BeZnSe2 (P3m1, No. 156), (11-20) surface plane, from the bulk band edges
functional: ML-HSE06
IP: 6.12 eV

InGa2P3 (Cc, No. 9), (010) surface plane, from the bulk band edges
functional: ML-r²SCAN+rVV10
IP: 5.41 eV